monoclinic N6H12F6O8As4Sr in C2/c / ML-r2SCAN+rVV10 / mh* 13.6 m0